Estimates from a network trained on simulations for materials that may not exist.

crystal; space group; method; high-frequency dielectric constant ε∞
triclinic ZnInAlTe3Se; P1, triclinic; ML-HSE; 7.4